ML estimates for possibly hypothetical materials (not first-principles results)

formula	symmetry	theory	result
ZrSn3O8	Immm	ML-r2SCANh	high-frequency dielectric constant 4.03
Ca5As8	C2/m	ML-r²SCAN	r2SCAN electronic dielectric constant 10.5
Rb8Pb3ZnCl16	C2/m	ML-r²SCAN	r2SCAN electronic dielectric constant 2.81
LaInS2	R-3m	ML-r²SCAN	r2SCAN electronic dielectric constant 7.07
Al2S2ICl	Cm	ML-r²SCAN	r2SCAN electronic dielectric constant 3.73
InAl3Te6	P31	ML-r²SCAN	r2SCAN electronic dielectric constant 7.49
Ca5MgO6	C2/m	ML-r²SCAN	r2SCAN electronic dielectric constant 3.49
Cu3Ge5P6	I-43m	ML-r²SCAN	high-frequency dielectric constant 17.6